According to ML-HSE06, the (11-20) surface of LaCoO3 (R-3c) (from the bulk band edges) has an ionization potential (IP) of 7.02 eV.